Task: estimate the ML-r2SCAN meta-GGA result for the (1 1 1) facet of Be2Ag9Sn2Au6 (Fd-3m, No. 227).
Answer: E_surf 0.8 J/m^2

Task: estimate the ML-r2SCAN meta-GGA result for the (3 1 0) facet of KSc6 (Pm-3m, No. 221).
Answer: E_surf 0.8 J/m^2

Q: What does ML-r2SCAN meta-GGA give for the (1 1 0) facet of MgZn3O4 (Pmn2_1, No. 31)?
A: The E_surf is 1.2 J/m^2.

Q: What does ML-r2SCAN+rVV10 give for the (0 0 1) facet of TiPd5 (C2/m, No. 12)?
A: The E_surf is 1.9 J/m^2.